Estimates, from a fitted model

Columns: ML-estimated fundamental band gap [eV]; ML-estimated Debye temperature Θ_D [K]; ML-estimated volume per atom [Å³]
K2PdCl2.8Br1.2 = 1.74, 174, 30.3
RbCeZnSe3 = 2.33, 179, 30.0
Sr3Ni2S5 = 0.78, 313, 21.6
Tl2In0.8Cr0.2AlTe4 = 0.98, 139, 31.5
ErNbO4 = 4.95, 432, 12.15
Rb2NiBi2O5 = 2.23, 202, 18.94
Cu6Sn6O24H12 = 3.03, 437, 9.77
Li2ZnSiSe4 = 3.08, 261, 22.5
Ho0.7In0.3N = 2.08, 434, 13.92
LaCuAg2PSe2 = 1.16, 217, 21.4
Mo0.84W0.16Te2 = 0.78, 193, 25.0
Sc0.5Ga1.5O3 = 4.97, 570, 10.83
Sr8Al10B12O41 = 5.94, 451, 13.03
Ga1.4Rh0.6Se3 = 1.48, 233, 22.9
Cs2W0.959Te0.041F6 = 2.28, 177, 19.68
Na3Ga0.01Al0.99As2 = 1.39, 265, 24.2